Properties predicted by machine learning for possibly hypothetical materials (not simulated directly):

Formula	Symmetry	Method	Remark	Result
Y8GeSb2PSe4	Immm, orthorhombic	ML-r²SCAN+rVV10	-	interband contribution to ε2 at 5 eV 8.10
RhNaRb2H6	P-3m1, trigonal	ML-r²SCAN shifted to the HSE06 gap	-	n∞ 1.70
Sc2O2Te	P6_3/mmc, hexagonal	ML-r²SCAN	-	width of the widest forbidden frequency range between phonon bands 6 cm-1
P63/mmc Zr(10-11) on Fd-3m MgAl2O4(111)	-	ML-r²SCAN+rVV10 with HSE06 band edges	this method failed a lab check	p-type SBH 5.20 eV